ML estimates for possibly hypothetical materials (not first-principles results):

Calculations on amorphous Si₀.₇₈Al₀.₁₇Ta₀.₀₅O₁.₃₉N₀.₃₇ with an ML model of a learned potential yield a mass per unit volume of 2.8 g/cm^3. Calculations on amorphous La₀.₆₁Si₀.₂₇Al₀.₁₂O₀.₉₈N₀.₄₄ with an ML model of a learned potential yield a mass per unit volume of 5.2 g/cm^3. With an ML model of a learned potential, we obtain for amorphous Al₂₁Ga₄Se₆₄S₁₁ (at.%) a mass per unit volume of 3.7 g/cm^3. With an ML model of a learned potential, we obtain for amorphous Al₂O₃–La₂O₃–Ta₂O₅ (47 mol% Al₂O₃, 34 mol% La₂O₃, 19 mol% Ta₂O₅) a mass per unit volume of 5.5 g/cm^3. Calculations on amorphous Al27Se50Ge23 with an ML model of a learned potential yield a mass per unit volume of 4.0 g/cm^3. With an ML model of a learned potential, we obtain for amorphous Te58Ta42 oxide a mass per unit volume of 5.4 g/cm^3. Calculations on amorphous Al₀.₅₄La₀.₃₃Mg₀.₁₃O₁.₃₁N₀.₀₈ with an ML model of a learned potential yield a mass per unit volume of 4.3 g/cm^3. With an ML model of a learned potential, we obtain for amorphous S₉₀As₁₀ a mass per unit volume of 2.2 g/cm^3. Calculations on amorphous Si₁₄Te₆₀Se₂₆ (at.%) with an ML model of a learned potential yield a mass per unit volume of 4.8 g/cm^3. Calculations on amorphous Ge25As18Ta4Te53 with an ML model of a learned potential yield a mass per unit volume of 5.3 g/cm^3. Calculations on amorphous Si91Al9 oxynitride with 37% N with an ML model of a learned potential yield a mass per unit volume of 2.6 g/cm^3. Calculations on amorphous Ge₉As₂₀Sb₉Te₅₄Se₈ (at.%) with an ML model of a learned potential yield a mass per unit volume of 5.4 g/cm^3. Calculations on amorphous Ta₂O₅–Al₂O₃–SiO₂ (28.5 mol% Ta₂O₅, 25.4 mol% Al₂O₃, 46.2 mol% SiO₂) with an ML model of a learned potential yield a mass per unit volume of 4.3 g/cm^3. With an ML model of a learned potential, we obtain for amorphous SiO₂–Al₂O₃–Ta₂O₅ (78 mol% SiO₂, 14 mol% Al₂O₃, 7.9 mol% Ta₂O₅) a mass per unit volume of 2.9 g/cm^3. With an ML model of a learned potential, we obtain for amorphous Si77Sr23 oxide a mass per unit volume of 2.8 g/cm^3. Calculations on amorphous Si69Al15Ta16 oxide with an ML model of a learned potential yield a mass per unit volume of 3.0 g/cm^3.